Calculated results with some random noise added

tetragonal ZrO₂, Cl diffusing interstitially, charge state +1 by approximate DFT-r2SCAN (remark: r2SCAN's barrier changed by -1.27 eV from the smaller supercell to the larger, so it may not be converged in the cell's size; With this defect the whole of the smaller supercell can distort from the tetragonal structure, and fall in r2SCAN by 1.2 eV) -> migration barrier within the (0 0 1) plane 1.45 eV
monoclinic HfO₂, vanadium diffusing interstitially, charge state +2, unpaired electrons: 3 by approximate DFT-r2SCAN -> migration energy (E_m) parallel to [1 0 1] 2.65 eV
4H-SiC, As–vacancy complex (AsSi–VC) by approximate DFT-HSE06 -> binding energy of the complex ((As_{Si}-Va_{C})•• from As_{Si}• + Va_{C}•, positive if bound) 0.91 eV
zinc blende BAs, Be–C complex (BeB–CAs) by approximate DFT-HSE06 -> binding energy of the complex ((Be_{B}-C_{As})′ from Be_{B}′ + C_{As}′ + h⁺, positive if bound) -0.29 eV
zircon-type HfSiO₄, P–Ti complex (PSi–TiHf) by approximate DFT-HSE06 -> binding energy of the complex (neutral defects, positive if bound) 3.07 eV
alpha-Al2O3 in R-3c, C on O's site next to Ga on Al's site by approximate DFT-HSE06 -> binding energy of the complex ((C_{O}-Ga_{Al})× from C_{O}× + Ga_{Al}×, positive if bound) 0.5 eV
rutile SnO₂, Br diffusing interstitially, charge state -1 by approximate DFT-HSE06 (remark: In r2SCAN a form with the displaced host atom further from the guest, or the host further rearranged, lies up to 0.5 eV below the lowest compact form) -> migration energy (E_m) parallel to [0 0 1] 0.25 eV
alpha-quartz SiO₂, Mg–H complex (Mg_{Si}–Hᵢ) by approximate DFT-HSE06 (remark: the host may rearrange around Mg_Si–H_i(+2); the host may rearrange around Mg_Si(+1); a lower state of Mg_Si(+1) may be missing) -> binding energy of the complex ((Mg_{Si}-Hᵢ)•• from Mg_{Si}• + Hᵢ•, positive if bound) 0.88 eV
β-Ga₂O₃ in C2/m, Zr–H complex (Zr_{Ga}–Hᵢ) by approximate DFT-HSE06 -> binding energy of the complex ((Zr_{Ga}-Hᵢ)•• from Zr_{Ga}• + Hᵢ•, positive if bound) -0.08 eV
bixbyite In₂O₃, Mo–Si complex (MoIn–SiIn) by approximate DFT-HSE06 -> binding energy of the complex ((Mo_{In}-Si_{In})•••• from Mo_{In}••• + Si_{In}•, positive if bound) -0.36 eV